Values estimated by a neural network for known or invented materials (not first-principles results)

formula & symmetry & system & functional & remark & result \\
\hline
BaPr$_{2}$Ga$_{2}$O$_{7}$ & Cc & - & ML-r²SCAN & - & shear modulus 66 GPa \\
MnGe$_{2}$Te$_{4}$ (0001) surface & R-3m & - & ML-r2SCAN+rVV10 & - & WF 4.85 eV \\
Ba$_{3}$Nd$_{4}$O$_{9}$ & R3 & - & ML-r²SCAN & - & electronic contribution to the dielectric constant from r2SCAN 4.03 \\
Hg$_{2}$Be$_{3}$Se$_{5}$ (1110) surface & I-4m2 & - & ML-r2SCAN+rVV10 & - & surface energy 0.49 J m⁻² \\
Ti2Pt2SnSi & Pm & P on Si's site & ML-r2SCAN with HSE06 band edges & further charges may be stable & transition level ε(+1/0) measured from the VBM 1.34 eV \\
SrTaBO$_{5}$ & C2/c & - & ML-r²SCAN & - & valence-band hole effective mass 2.59 m₀ \\
Au alloyed with Cl (T = 500 K) & - & - & ML-r²SCAN & - & free energy change per solute atom on segregation from the bulk to grain boundaries -0.55 eV \\
ordered Mg$_{1.2}$Zn$_{1.8}$N$_{2}$ & Ia-3 & Zn$_{i}$ migration, ion charge: 2, path: the easiest & ML-r2SCAN on a learned potential's paths & - & barrier height for migration 0.76 eV \\
Ac3AgSnS7 & P63 & (10-10) slab, from the bulk band edges & ML-r²SCAN & - & VBM depth below vacuum 5.60 eV \\
K3LaTe2O9 & P63/mmc & - & ML-r²SCAN & - & valence-band hole effective mass 3.3 m₀ \\
amorphous Sb42Ag10Te44Se4 & - & - & ML-r²SCAN & a learned potential made the glass & static dielectric constant 41.2 \\
KBeSiC$_{4}$N$_{7}$ & P1 & - & ML-HSE & - & electronic dielectric constant 2.71 \\
Au$_{2}$Pb/β-Ga$_{2}$O$_{3}$ (100) stack & - & - & ML-r²SCAN & - & interfacial energy 0.99 J m⁻² \\
cubic BaMoO$_{3}$ (100)/triclinic In$_{4}$Sn$_{3}$O$_{12}$ (001) stack, fit 2 & - & - & ML-r2SCAN+rVV10 with HSE06 band edges & this method failed a lab check & φ$_{Bn}$ -0.48 eV \\
TiCoPdGa & R3m & - & ML-r²SCAN & - & E$_{form}$ -0.54 eV atom⁻¹ \\
a-Ag$_{31}$Ga$_{27}$Se$_{42}$ & - & - & ML-r²SCAN & a learned potential made the glass & static dielectric constant 16.0 \\
Sc$_{2}$AlB$_{6}$ & P6/mmm & single Sc ↔ Al site swap, charge: 0 & ML-r²SCAN & - & antisite pair formation energy (nearby sites) 0.28 eV \\
Ba2Na7Ca2TaAs2O7 & C2 & - & ML-r²SCAN & - & valence-band hole effective mass 1.64 m₀ \\
Rh$_{2}$VTe$_{2}$ & Pnma & neutral tellurium vacancy (Vac$_{Te}$), Te-rich conditions & ML-r²SCAN & - & ΔE$_{f}$ 2.40 eV \\
a-Ge$_{16}$Sb$_{15}$Se$_{30}$Te$_{39}$ & - & - & ML-r2SCAN+rVV10 & a learned potential made the glass & density 5.17 g/cm^3 \\
Mg$_{3}$Sc$_{2}$In$_{4}$N$_{8}$ (001) surface & C2/c & - & ML-r²SCAN & - & VBM depth below vacuum 4.25 eV \\
Sr2Ga2S5 & P-3m1 & - & ML-r²SCAN & - & bulk modulus K 32.2 GPa \\
amorphous W76C24 oxide & - & - & ML-r2SCAN+rVV10 & a learned potential made the glass & energy of formation from the elements -2.17 eV atom⁻¹ \\
NaGa2Si2SBr & R3m & (0001) surface & ML-GGA-PBEsol & - & surface energy 0.26 J m⁻² \\